Surrogate-model predictions

[estimated r²SCAN+rVV10] film of fcc Pt(111) on cubic GaAs(111)A (remark: this method failed a lab check: work of separation): work of separation = 2.31 J/m2
[estimated r²SCAN+rVV10] film of cubic BP(110) on orthorhombic LaFeO3(100): work of separation = 2.03 J/m2
[estimated r²SCAN+rVV10] film of tetragonal ZrS(001) on L21 Co2FeAl(100): work of separation = 2.08 J/m2
[estimated r²SCAN+rVV10] film of antifluorite Na2O(111) on rhombohedral Ba2NF(01-12): work of separation = 0.76 J/m2
[estimated r²SCAN+rVV10] P63/mmc Ru(0001) on Fd-3m YPt2(110): work of separation = 3.68 J/m2
[estimated r²SCAN+rVV10] film of D0a TaNi3(010) on hexagonal Mn5Ge3(10-10): work of separation = 3.83 J/m2
[estimated r²SCAN+rVV10] film of body-centered tetragonal In(001) on tetragonal ZnGa2S4(100) (remark: this method failed a lab check: work of separation): work of separation = 0.65 J/m2
[estimated r²SCAN+rVV10] film of orthorhombic TlF(001) on orthorhombic SrZnO2(001): work of separation = 1.38 J/m2
[estimated r²SCAN+rVV10] film of fcc Cu(100) on rhombohedral Ba3As2O8(01-15) (remark: this method failed a lab check: work of separation): work of separation = 0.87 J/m2
[estimated r²SCAN+rVV10] Na(110)/TaN(10−11) (ε-TaN type) (remark: this method has passed no lab check, and failed one on pairs that react): work of separation = 1.42 J/m2
[estimated r²SCAN+rVV10] Pm-3m NbO(100) on Pa-3 RuSe2(100) (remark: this method failed a lab check: work of separation): work of separation = 2.66 J/m2
[estimated r²SCAN+rVV10] Au(111)/monoclinic tungsten trioxide-type WO3(010) (remark: this method failed a lab check: a work of adhesion's change between two substrates): work of separation = 0.38 J/m2
[estimated r²SCAN+rVV10] film of TiSi2(111) (Fddd) on β-Ba2TiO4(001) (remark: this method failed a lab check: work of separation): work of separation = 1.04 J/m2
[estimated r²SCAN+rVV10] film of cubic ScAl3(110) on cubic DyH2(110): work of separation = 1.55 J/m2
[estimated r²SCAN+rVV10] film of hexagonal NbSe2(0001) on orthorhombic Pt2Ge3(100): work of separation = 1.66 J/m2
[estimated r²SCAN+rVV10] film of orthorhombic IrGe(001) on rhombohedral KLaO2(10-14) (remark: this method failed a lab check: work of separation): work of separation = 1.22 J/m2